Surrogate-model predictions

Compound; Method; Remark; Work of separation per unit area [J m-2]
P6/mmm TaB2(10-12) on F-43m SiC(100); ML-predicted r2SCAN+rVV10; this method failed a lab check: work of separation; 4.9